Calculated results with some random noise added

At the approximate hybrid DFT (HSE06) level, a lithium–zinc defect pair (Li_Ga–Zn_Ga) in gallium nitride (remark: the host may rearrange around Li_Ga–Zn_Ga(+1); a lower state of Li_Ga–Zn_Ga(+1) may be missing; the host may rearrange around Li_Ga–Zn_Ga(0)) shows a transition level below conduction band (+1/0) of 2.52 eV.

At the approximate hybrid DFT (HSE06) level, an oxygen–oxygen defect pair (O_N–O_N) in hexagonal boron nitride shows a transition level below conduction band (0/-1) of 0.32 eV.

At the approximate hybrid DFT (HSE06) level, a selenium–chlorine defect pair (Se_Si–Clᵢ) in silicon shows a transition level below conduction band (+1/0) of -0.12 eV.